{"formula": "Ga2AsP(110) contacted by ScPt", "xc": "ML-r2SCAN meta-GGA", "areal energy density of the interface [J/m^2]": 0.33}
{"formula": "Ca3Mg2GeTe6S4", "sg": "I-4", "xc": "ML-r2SCAN and HSE06", "static ε_r": 19.7}
{"formula": "B24H28Cl4N4O4Pt", "sg": "P-1", "xc": "ML-r2SCAN+rVV10", "formation enthalpy [eV atom⁻¹]": -0.43}
{"formula": "melt-quenched amorphous SiO2–Sc2O3–Ta2O5 (62.1 mol% SiO2, 21.4 mol% Sc2O3, 16.6 mol% Ta2O5)", "xc": "ML-r2SCAN meta-GGA", "remark": "a learned potential made the glass", "estimated electronic gap counting tail states [eV]": 4.02}
{"formula": "melt-quenched amorphous Ga23Ge11Sb13Se53 (at.%)", "xc": "an ML model of a learned potential", "mass per unit volume [g/cc]": 4.88}
{"formula": "melt-quenched amorphous WO3–GeO2–Ga2O3 (61.3 mol% WO3, 31.2 mol% GeO2, 7.5 mol% Ga2O3)", "xc": "ML-r2SCAN+rVV10", "remark": "a learned potential made the glass", "Young's modulus of elasticity [GPa]": 38.4}
{"formula": "Ca4Tc3Bi6As2S2", "sg": "R3m", "xc": "ML-r2SCAN+rVV10", "estimated band gap [eV]": 0.00}
{"formula": "silver gallium sulfide (AgGaS2)", "sg": "P-4m2", "case": "point defect V_S^0, S-rich", "xc": "ML-r2SCAN meta-GGA", "formation enthalpy [eV]": 2.10}
{"formula": "MgGa2Sb2Te", "sg": "Imm2", "xc": "ML-r2SCAN+rVV10", "modulus of rigidity (G) [GPa]": 24.3}
{"formula": "cadmium telluride (CdTe)", "sg": "P6_3mc", "case": "point defect As_Te, growth conditions most conducive to defect formation", "xc": "ML-r2SCAN+rVV10 with HSE06 band edges", "remark": "further charges may be stable", "formation energy ΔE_f with the Fermi level at the center of the bandgap [eV]": 0.42}
{"formula": "melt-quenched amorphous La0.52Ta0.48O0.79N0.79", "xc": "ML-r2SCAN+rVV10", "remark": "a learned potential made the glass", "ΔE_f [eV atom⁻¹]": -2.50}
{"formula": "amorphous SiO2/HfO2 with an oxide layer of 50% Sr and 50% Ho, at 10.9×10¹⁴ cations/cm²", "xc": "ML-r2SCAN meta-GGA", "remark": "a learned potential made the glass; this method failed a lab check; the HfO2 is largely crystalline", "threshold voltage shift [V]": -0.799}
{"formula": "Eu3YSc2N6", "sg": "Cc", "xc": "ML-r2SCAN meta-GGA", "hole effective mass m_h* [m0]": 1.40}
{"formula": "melt-quenched amorphous Ga59Ge10Si10Te21 (at.%)", "xc": "an ML model of a learned potential", "mass per unit volume [g/cc]": 4.88}
{"formula": "Sr5LaP", "sg": "P2_1/m", "xc": "ML-r2SCAN+rVV10", "formation enthalpy [eV atom⁻¹]": -0.39}
{"formula": "LaAlTeO6", "sg": "P-6c2", "case": "temperature: 300", "xc": "ML-r2SCAN meta-GGA", "mean κ_lat at room temperature with no phonon–isotope scattering (r2SCAN phonon BTE) [W/m·K]": 10.9}
{"formula": "In0.625Ga0.375As/In0.875Al0.125As on AlSb(001)", "xc": "ML-HSE06+SOC", "remark": "this method failed a lab check", "valence band offset ΔE_v (positive if lower in the second layer) [eV]": 0.16}
{"formula": "tetragonal BaTiO3(110) on top of rhombohedral RbLuSe2(10-11)", "xc": "ML-r2SCAN+rVV10 with HSE06 band edges", "valence band offset ΔE_v (positive if lower in the substrate) [eV]": -2.13}
{"formula": "tetragonal Cu2ZnSnS4(100) with a cubic NdSe(100) overlayer", "xc": "ML-r2SCAN+rVV10 with HSE06 band edges", "remark": "this method failed a lab check; 4f levels left out", "n-type Schottky barrier [eV]": 0.44}
{"formula": "calcium magnesium tungstate (Ca2MgWO6)", "sg": "Pbca", "case": "for T = 300 K", "xc": "ML-r2SCAN meta-GGA", "lattice thermal conductivity without isotope scattering [W/m·K]": 4.2}
{"formula": "calcium tellurate (CaTeO4)", "sg": "P2/c", "xc": "ML-HSE06 hybrid DFT", "remark": "without LO-TO splitting", "maximum zone-center phonon frequency (no LO-TO splitting) [cm⁻¹]": 813}
{"formula": "H-terminated diamond(111) contacted by TaGe2", "xc": "ML-r2SCAN with HSE06 band edges", "remark": "this method failed a lab check", "n-type Schottky barrier [eV]": 4.84}
{"formula": "InAs(001) contacted by TiPdGe", "xc": "ML-r2SCAN meta-GGA", "areal energy density of the interface [J/m^2]": 0.66}
{"formula": "MgZrRh (001)", "sg": "Pnma", "xc": "ML-r2SCAN meta-GGA", "surface formation energy [J/m^2]": 1.32}
{"formula": "Ti-terminated Ti3AlC2(0001)/TiN(001) interface", "xc": "ML-r2SCAN+rVV10", "remark": "this method failed a lab check", "interface separation energy [J/m^2]": 2.85}
{"formula": "NdBiOS2 (001)", "sg": "P4/nmm", "xc": "ML-r2SCAN meta-GGA", "surface formation energy [J/m^2]": 0.24}
{"formula": "PbGa4I5", "sg": "C222_1", "xc": "ML-HSEsol", "static ε_r": 24.6}
{"formula": "cubic Rb2TeCl6(110) on top of orthorhombic AlGaN2(100) [wurtzite (11-20)]", "xc": "ML-r2SCAN+rVV10 with HSE06 band edges", "valence band offset ΔE_v (positive if lower in the substrate) [eV]": -0.93}
{"formula": "Ag0.5K0.5NbO3–Sr0.5Ba0.5TiO3 heterointerface on Ba0.5Pb0.5TiO3(001)", "xc": "an ML model of a dielectric-dependent hybrid+SOC", "remark": "this method failed a lab check", "valence band offset ΔE_v (positive if lower in the second layer) [eV]": 0.08}
{"formula": "Mg14MnNbO16", "sg": "P4/mmm", "xc": "ML-r2SCAN+U", "estimated band gap [eV]": 1.37}
{"formula": "amorphous Si83Zr17 oxynitride with 74% N", "xc": "ML-r2SCAN meta-GGA", "remark": "a learned potential made the glass", "ε_s": 10.2}
{"formula": "AlSb–Ga0.1875In0.8125As heterointerface on InP(001)", "xc": "ML-HSE06+SOC", "remark": "this method failed a lab check", "conduction band offset ΔE_c (positive if lower in the first layer) [eV]": -1.00}